At the ML-r²SCAN level, TiTa5C6 (I-43m) shows a predicted bandgap energy of 0.00 eV.

At the ML-r²SCAN level, SrCeV2O8 (P-3m1) shows a predicted bandgap energy of 2.22 eV.

At the ML-r²SCAN level, Ca3LaHf3N8 (R-3m) shows a predicted bandgap energy of 0.00 eV.

At the ML-r2SCAN+D4 level, Fr2Ag11Bi3Te2 (R3m) shows a predicted bandgap energy of 0.00 eV.